Estimated by a model fitted to DFT

Compound  Theory  Remark  W_sep [J m⁻²]
P63/mmc Hf3Al3C5(0001) on Cmcm AgCuS(010)  estimated r²SCAN+rVV10  this method failed a lab check: work of separation  2.17
cubic BaF2(111)/rhombohedral RbTbSe2(0001) junction  estimated r²SCAN+rVV10  -  0.2
cubic Rb2Te(111)/trigonal Ba5Ta4O15(0001) junction  estimated r²SCAN+rVV10  -  0.8
Ir(111)/ZrC(110) (rock salt type)  estimated r²SCAN+rVV10  this method has passed no lab check, and failed one on pairs that react  4.89
cubic ZrMo2(110)/cubic Co(110) junction  estimated r²SCAN+rVV10  -  4.65
orthorhombic Mo2C(010)/cubic RbI(110) junction  estimated r²SCAN+rVV10  this method failed a lab check: work of separation  0.82
rhombohedral TlErS2(0001)/orthorhombic Sr2PdO3(101) junction  estimated r²SCAN+rVV10  -  0.76
TiSi2(001) [Cmcm]/cubic Pd(100) junction  estimated r²SCAN+rVV10  -  4.69
Pm-3m Ca3PN(100) on I4/mmm Ba2SnO4(001)  estimated r²SCAN+rVV10  -  0.83
I4/mcm Co2B(101) on P4/mmm CuAu(001)  estimated r²SCAN+rVV10  -  3.96
tetragonal RuO2(110)/tetragonal Pa(101) junction  estimated r²SCAN+rVV10  -  7.35
Pm-3m NdHg(110) on P42/mnm TaO2(101)  estimated r²SCAN+rVV10  -  1.99
tetragonal FePt(100)/hexagonal TaSi2(10-10) junction  estimated r²SCAN+rVV10  -  5.1
tetragonal BaWO4(101)/tetragonal TlSe(100) junction  estimated r²SCAN+rVV10  -  0.27
cubic NbO(100)/rhombohedral Sr2NI(0001) junction  estimated r²SCAN+rVV10  this method failed a lab check: work of separation  0.39
Fm-3m PtSn2(110) on Im-3m Li(110)  estimated r²SCAN+rVV10  -  1.71